ML estimates for possibly hypothetical materials.

| compound | space group | system | method | remark | result |
|---|---|---|---|---|---|
| tin | I4₁/amd, No. 141 | isolated Ag solute atom | ML-DFT (r2SCAN) | - | enthalpy of solution from the pure element 0.42 eV |
| Ge₃MoN₄ | R3̄m, No. 166 | - | ML-DFT (r2SCAN) | - | E_form -0.04 eV per atom |
| Pd₈Sn₂Ge(112) surface | P4/mmm, No. 123 | - | ML-DFT (r2SCAN) | - | surface energy 1.36 J m-2 |
| AlSb/AlAs0.625Sb0.375 on InP(001) | - | - | ML-HSE06 + SOC | this method failed a lab check | CBM of AlAs₀.₆₂₅Sb₀.₃₇₅ relative to AlSb -0.07 eV |
| Mg2MnAu3Sb3 | Imm2 | - | ML-DFT (r2SCAN) | - | E_form -0.38 eV per atom |
| Ba₂Ti₃O₈(111̄) surface | C2/m, No. 12 | from the bulk band edges | ML-r²SCAN+rVV10 | - | valence band maximum below the vacuum level 5.75 eV |
| CdGe₂O₅ | P1̄, No. 2 | - | ML-DFT (r2SCAN) | - | average lattice thermal conductivity κ_L at 300 K without isotope scattering (Boltzmann transport equation, r2SCAN) 3.8 W/mK |
| MnSi₃P₃ | P2₁, No. 4 | - | ML-DFT (r2SCAN) | - | static dielectric constant κ 21.9 |
| Nb₃SCl₇(101̄0) surface | P3m1, No. 156 | - | ML-r²SCAN+rVV10 | - | surface energy 0.36 J m-2 |
| TlAgZn2Te4 | I4/m | (130) surface | ML-DFT (r2SCAN) | - | valence band maximum below the vacuum level 5.12 eV |
| interface between Na(110) and NaTaO₃(010) | - | - | ML-r²SCAN+rVV10 with HSE06 band edges | - | n-type Schottky barrier height -0.08 eV |
| PtAl2V2Se7 | P-3m1 | - | ML-r²SCAN+rVV10 | - | elastic shear modulus 21.5 GPa |
| Nb3IrB4 | P-6m2 | (20-23) surface | ML-DFT (PBEsol) | - | workfunction 4.40 eV |
| Td-WTe₂–monolayer MoSi₂N₄ interface | - | - | ML-r²SCAN+rVV10 | - | energy per unit area to separate the interface into unrelaxed slabs 0.26 J m-2 |
| C12H8N2O4S2 | C2/c | - | ML-r²SCAN+rVV10 | - | conduction-band effective mass 4.8 m_e |
| K₂GeBr₆ | Fm3̄m, No. 225 | - | ML-r²SCAN+rVV10 | - | elastic shear modulus 9.2 GPa |
| iron-zirconium-boron glass (50 at.% Fe, 19 at.% Zr and 31 at.% B) | - | - | ML-DFT (r2SCAN) | a learned potential made the glass; the modulus is about 15% above a fully relaxed glass's | tensile modulus 166 GPa |
| Ni₂V₄O₉ | P3̄c1, No. 165 | - | ML-DFT (r2SCAN) | - | plasma energy ħω_p 0.65 eV |
| Li₂Se(110)/SiO₂(110) (I4̄2d) heterojunction | - | - | ML-r²SCAN+rVV10 with HSE06 band edges | - | VBM of Li₂Se relative to SiO₂ 3.76 eV |
| Mg₆SeS₅ | C2/m, No. 12 | iodine dopant on a selenium site | ML-r²SCAN with HSE06 band edges | further charges may be stable | ε(0/+) − E_v 3.50 eV |
| NaZn₂GaO₄(211) surface | I4̄2m, No. 121 | - | ML-r²SCAN+rVV10 | - | valence band maximum below the vacuum level 5.37 eV |
| amorphous Si₁₈.₇La₁₇.₉Al₄.₁O₃₇.₄N₂₂ | - | - | ML-DFT (r2SCAN) | a learned potential made the glass | formation energy per atom -2.59 eV per atom |
| Mg₂GaSn₃ | C2/m, No. 12 | - | ML-DFT (r2SCAN) | - | ρ(300 K) 22.3 uOhm cm |
| amorphous gallium-arsenic-sulfur (4 at.% Ga, 14 at.% As and 82 at.% S) | - | - | an ML model of a learned potential | - | mass per unit volume 2.41 g/cm3 |